Rough figures, taken from calculations and perturbed at random.

Applied to B_Si–Na_i in α-quartz SiO2 (P3_221, #154), approximate DFT-HSE06 gives the pairing energy (Fermi energy at the valence band edge, positive = bound) as 0.82 eV.
For Ti on Hf's site next to Y on Hf's site in HfZrO4 (Pc, an ordered alloy), the pairing energy (Ti_Hf^- + Y_Hf^- → (Ti_Hf–Y_Hf)^2-, positive = bound) expected from approximate DFT-HSE06 is -0.1 eV.
Based on approximate DFT-r2SCAN, the pairing energy (O_N^0 + O_N^+ → (O_N–O_N)^+, positive = bound) for O_N–O_N in h-BN is estimated at 0.59 eV.
The entry for Al_Si–Ni_i in Si records the approximate DFT-r2SCAN pairing energy (Al_Si^- + Ni_i^0 → (Al_Si–Ni_i)^-, positive = bound) as 0.1 eV.
Approximate PBE0 predicts the pairing energy (Al_B^0 + C_B^+ → (Al_B–C_B)^+, positive = bound) for Al on B's site next to C on B's site in h-BN (P63/mmc) to be 0.42 eV.
If you need the pairing energy (La_Zr^- + N_O^- → (La_Zr–N_O)^2-, positive = bound) for La_Zr–N_O in ZrSiO4 (I4_1/amd, #141), approximate DFT-HSE06 gives about -0.60 eV.
Note that the approximate DFT-HSE06 pairing energy (Fermi level at the host's own trapped hole's level, positive = bound) for C_O–N_O in baddeleyite-type HfO2 (remark: C_O–N_O(+7) may not be converged; the host may rearrange around C_O(+6); C_O(+6) may not be converged; the host may rearrange around N_O(+6); N_O(+6) may not be converged; a level of C_O–N_O may be missing) is about -3.7 eV.
Modelling Al_Zn–Va_Zn in ZnGaInO4 (P2/m, #10, an ordered alloy) (remark: the host may rearrange around Al_Zn–v_Zn(+2); a lower state of Al_Zn–v_Zn(+2) may be missing; the host may rearrange around v_Zn(+1); a lower state of v_Zn(+1) may be missing) with approximate DFT-HSE06, one finds that the pairing energy (Al_Zn^+ + Va_Zn^+ → (Al_Zn–Va_Zn)^2+, positive = bound) is -0.07 eV.
For Ba_Hf–Nb_Hf in monoclinic HfO2 (P2_1/c, #14) (remark: the host may rearrange around Ba_Hf–Nb_Hf(+1); the host may rearrange around Ba_Hf(0)), we find the approximate PBE0 pairing energy (Ba_Hf^0 + Nb_Hf^+ → (Ba_Hf–Nb_Hf)^+, positive = bound) to be 0.39 eV.
Evaluating the pairing energy (Fermi energy at the conduction band edge, positive = bound) for Ge_In–Si_In in bixbyite In2O3 with approximate DFT-HSE06 gives about 0.0 eV.
As for Sc on Si's site next to interstitial O in 4H-SiC (P63mc), the pairing energy (Sc_Si^- + O_i^2- → (Sc_Si–O_i)^3-, positive = bound) with approximate DFT-HSE06 comes out at about 0.2 eV.
What does approximate DFT-r2SCAN give for the pairing energy (In_Hf^- + S_O^2+ → (In_Hf–S_O)^+, positive = bound) of In_Hf–S_O in monoclinic HfO2 (remark: a level of In_Hf–S_O may be missing)? about 1.08 eV.
Within approximate DFT-HSE06, the pairing energy (Fermi energy at mid-gap, positive = bound) for C on O's site next to C on O's site in β-Ga2O3 (C2/m) comes to about 2.4 eV.
Turning to Se on Si's site next to interstitial O in diamond cubic Si (Fd-3m), the approximate DFT-HSE06 pairing energy (Fermi energy at mid-gap, positive = bound) amounts to about 0.53 eV.
For reference, the approximate DFT-HSE06 pairing energy (Fermi energy at the valence band edge, positive = bound) for Va_As–Va_Ga in CuAu-type In0.5Ga0.5As (an ordered alloy) (remark: v_Ga can rearrange into a lower defect) is 1.6 eV.
As for Ca on Ga's site next to Ge on Ga's site in beta-Ga2O3 (C2/m), the pairing energy (Ca_Ga^0 + Ge_Ga^+ → (Ca_Ga–Ge_Ga)^+, positive = bound) with approximate DFT-r2SCAN comes out at 0.13 eV.
Approximate DFT-HSE06 predicts the pairing energy (Fermi energy at the valence band edge, positive = bound) for Va_Ge–Va_Ge in zinc-blende Si0.5Ge0.5 (an ordered alloy) (remark: v_Ge–v_Ge(0) can rearrange into a lower defect; v_Ge(0) can rearrange into a lower defect) to be about 2.1 eV.
We report the approximate DFT-HSE06 pairing energy (C_O^2- + H_i^+ → (C_O–H_i)^-, positive = bound) for C_O–H_i in monoclinic HfO2 (P2_1/c, #14) as 1.60 eV.
